The following values are all machine-learning estimates of the named functional's results, rather than calculations or measurements. Some random noise has been added.

Turning to a layer of Ta(110) on a substrate of HfO2(110) (polar orthorhombic hafnia structure) with C at a dose of 4.1e14 cm^-2 sandwiched between them (remark: not checked against measurements), the surrogate r2SCAN impurity-modified work of separation amounts to about 1.59 J/m2.
For the interface between NiAl(110) and rock salt-type VC(001) containing N at 1/2 monolayer coverage (remark: this method has passed no lab check, and failed one on pairs that react), the separation energy per unit area (after relaxation, impurity kept on the side that minimizes the energy) at the surrogate r2SCAN+rVV10 level of theory is 1.3 J/m².
For the work of separation after relaxation of the W(110)/C-ended W2C(110) (ζ-Fe2N structure) interface after the addition of 10.7 atoms/nm² of Mg (remark: this method has passed no lab check, and failed one on pairs that react), surrogate r2SCAN+rVV10 yields 2.9 J/m2.
Our surrogate r2SCAN estimate of the relaxed interfacial work of separation for Sr(111) on TaN-ended ε-Fe2N-type Ta2N(-12-11) with 3.9 atoms of Mg per square nanometre between them (remark: not checked against measurements) is 1.4 J/m2.
The surrogate r2SCAN+rVV10 result for the impurity-modified work of separation of Cr(110) on ZrN(110) (rock salt structure) with 2.3 atoms of Ti per square nanometre between them (remark: this method has passed no lab check, and failed one on pairs that react) is about 3.53 J/m2.
Surrogate r2SCAN relaxed separation energy per unit area for ZrC(110) (rock salt structure) coated with W(110), with 8.0 atoms of Cl per square nanometre at the boundary (remark: not checked against measurements): 0.4 J/m².
